Estimated by a model fitted to DFT

1. hexagonal BaAg$_{5}$ (0001) on a hexagonal TiSe (10$\bar{1}$0) substrate: ML-estimated r2SCAN+rVV10 work of separation 1.02 J/m^2
2. cubic Rh (100) on an orthorhombic NiGe (011) substrate: ML-estimated r2SCAN+rVV10 work of separation 3.75 J/m^2
3. P63/mmc Mg(0001) on I4/mcm Ni2B(211): ML-estimated r2SCAN+rVV10 work of separation 2.89 J/m^2
4. cubic TmAu (110) on a trigonal PtTe$_{2}$ (0001) substrate: ML-estimated r2SCAN+rVV10 work of separation 1.67 J/m^2
5. cubic TbMg (111) on a hexagonal Ti$_{2}$GaC (0001) substrate: ML-estimated r2SCAN+rVV10 work of separation 2.9 J/m^2
6. tetragonal Cu$_{2}$ZnSnS$_{4}$ (001) on a tetragonal SrTiN$_{2}$ (001) substrate: ML-estimated r2SCAN+rVV10 work of separation 1.39 J/m^2
7. cubic PbTiO$_{3}$ (100) on a tetragonal PrOCl (001) substrate: ML-estimated r2SCAN+rVV10 work of separation 0.77 J/m^2
8. P6/mmm SrPd5(10-10) on P4/mbm Ta3B2(110): ML-estimated r2SCAN+rVV10 work of separation 4.71 J/m^2
9. K (110) on a ZrO2-terminated BaZrO$_{3}$ (001) (cubic perovskite type) substrate: ML-estimated r2SCAN+rVV10 (remark: this method failed a lab check: a work of adhesion's change between two substrates) work of separation 0.63 J/m^2
10. tetragonal Pt$_{3}$Ge (101) on a cubic NaCl (110) substrate: ML-estimated r2SCAN+rVV10 (remark: this method failed a lab check: work of separation) work of separation 0.58 J/m^2
11. monoclinic Bi$_{2}$Ti$_{4}$O$_{11}$ (100) on a tetragonal LiOH (001) substrate: ML-estimated r2SCAN+rVV10 work of separation 0.23 J/m^2
12. RuAl (110) on a NbO (110) (niobium monoxide type) substrate: ML-estimated r2SCAN+rVV10 (remark: this method has passed no lab check, and failed one on pairs that react) work of separation 3.44 J/m^2
13. cubic LaRh$_{2}$ (110) on a tetragonal PdHg (101) substrate: ML-estimated r2SCAN+rVV10 work of separation 2.47 J/m^2
14. V (110) on a ZrN (110) (rock salt type) substrate: ML-estimated r2SCAN+rVV10 (remark: this method has passed no lab check, and failed one on pairs that react) work of separation 4.22 J/m^2
15. orthorhombic YGe$_{3}$ (001) on an orthorhombic CsO (011) substrate: ML-estimated r2SCAN+rVV10 (remark: this method failed a lab check: work of separation) work of separation 0.4 J/m^2
16. cubic PtSn$_{2}$ (111) on a cubic PrMg (100) substrate: ML-estimated r2SCAN+rVV10 work of separation 2.23 J/m^2